Estimated by a model fitted to DFT

{"compound": "4H-silicon carbide", "system": "titanium substituting for silicon complexed with vanadium substituting for silicon", "method": "surrogate HSE06 hybrid DFT", "remark": "shallow levels aren't counted", "transition level above valence band (0/-1) [eV]": 1.99}